Surrogate-model predictions

Compound & Symmetry & System & Method & Remark & Transition level ε(-/3-) measured from the VBM [eV] \\
\hline
HfO$_{2}$ (hafnium oxide) & Pca2$_{1}$ & (Co$_{i}$–Fe$_{i}$) defect complex & estimated hybrid DFT (HSE06) & shallow levels aren't counted & 5.48 \\